Q: What does ML-r²SCAN give for Cr/Ni site exchange in Cr9Ni4Sm11 (Cmmm, no. 65) (charge: 0)?
A: The antisite pair formation energy (nearby sites) is 0.70 eV.

Task: estimate the ML-r²SCAN result for Cd/Be site exchange in BeCdO2 (Pna21, no. 33) (charge: 0).
Answer: antisite pair formation energy (nearby sites) 1.89 eV

Task: estimate the ML-r²SCAN result for Ni/La site exchange in Ni9La12C10N5 (P21, no. 4) (charge: 0).
Answer: antisite pair formation energy (nearby sites) 4.89 eV

Task: estimate the ML-r²SCAN result for Cu and Se on each other's sites in Cu3Se (Pmmn) (charge: 0).
Answer: antisite pair formation energy (nearby sites) 1.48 eV

Task: estimate the ML-r2SCAN+rVV10 result for Se/S site exchange in ordered AlIn0.5Ga0.5SeS2 (P21/c, no. 14) (charge: 0).
Answer: antisite pair formation energy (nearby sites) 0.09 eV

Task: estimate the ML-r²SCAN result for Ge/K site exchange in K2Cs2GeS2O2 (P-1, no. 2) (charge: 0).
Answer: antisite pair formation energy (nearby sites) 3.16 eV

Q: What does ML-r2SCAN+rVV10 give for Bi/In site exchange in Bi3InBa2 (Pnma, no. 62) (charge: 0)?
A: The antisite pair formation energy (nearby sites) is 0.78 eV.

Q: What does ML-r²SCAN give for Ir/Sn site exchange in Sn3IrSr3 (C2/m, no. 12) (charge: 0)?
A: The antisite pair formation energy (nearby sites) is 1.61 eV.

Task: estimate the ML-r²SCAN result for Bi and Tb on each other's sites in Tb2BiO2 (I4/mmm) (charge: 0).
Answer: antisite pair formation energy (nearby sites) 8.23 eV

Task: estimate the ML-r²SCAN result for Ni/Ge site exchange in NiGeO3 (R-3, no. 148) (charge: 0).
Answer: antisite pair formation energy (nearby sites) 1.83 eV

Task: estimate the ML-r²SCAN result for B/Al site exchange in Al7BN8 (Cm, no. 8) (charge: 0).
Answer: antisite pair formation energy (nearby sites) 0.25 eV

Task: estimate the ML-r²SCAN result for Co/Pd site exchange in Pd2CoHf (P4/mmm, no. 123) (charge: 0).
Answer: antisite pair formation energy (nearby sites) 0.27 eV

Task: estimate the ML-r²SCAN result for B and Ni on each other's sites in YNiBN (P4/nmm) (charge: 0).
Answer: antisite pair formation energy (nearby sites) 2.40 eV

Q: What does ML-r²SCAN give for Rb/Nb site exchange in NbBeRbO4 (P31c, no. 159) (charge: 0)?
A: The antisite pair formation energy (nearby sites) is 5.58 eV.

Task: estimate the ML-r²SCAN result for Pr/Pt site exchange in GaPtPr (Pnma, no. 62) (charge: 0).
Answer: antisite pair formation energy (nearby sites) 3.44 eV

Q: What does ML-r2SCAN+rVV10 give for Hg/Zn site exchange in ordered Hg0.5Zn0.5Se (P-4m2, no. 115) (charge: 0)?
A: The antisite pair formation energy (nearby sites) is 0.01 eV.

Q: What does ML-r²SCAN give for Nb and Pd on each other's sites in Nb2PdBe3 (P63/mmc) (charge: 0)?
A: The antisite pair formation energy (nearby sites) is 1.17 eV.

Q: What does ML-r²SCAN give for Cs/Sn site exchange in SnRbCs4P3 (P21/c, no. 14) (charge: 0)?
A: The antisite pair formation energy (nearby sites) is 2.00 eV.

Task: estimate the ML-r2SCAN+rVV10 result for Te/Mo site exchange in MoGaTe2 (Fm-3m, no. 225) (charge: 0).
Answer: antisite pair formation energy (nearby sites) 2.50 eV

Task: estimate the ML-r²SCAN result for In/Ti site exchange in In6Ti15Hf10N21 (R-3m, no. 166) (charge: 0).
Answer: antisite pair formation energy (nearby sites) 3.30 eV

Task: estimate the ML-r²SCAN result for Zr/Ru site exchange in RuZr6N (P-1, no. 2) (charge: 0).
Answer: antisite pair formation energy (nearby sites) 2.17 eV

Q: What does ML-r²SCAN give for Ca/Mn site exchange in Mn2CaN2 (P-3m1, no. 164) (charge: 0)?
A: The antisite pair formation energy (nearby sites) is 2.43 eV.

Task: estimate the ML-r²SCAN result for Zn/Mg site exchange in Rh3In2Zn3Zr2Mg12 (I-4m2, no. 119) (charge: 0).
Answer: antisite pair formation energy (nearby sites) 0.12 eV

Task: estimate the ML-r²SCAN result for Ge/Nb site exchange in NiNb4Ge (P4/mcc, no. 124) (charge: 0).
Answer: antisite pair formation energy (nearby sites) 2.18 eV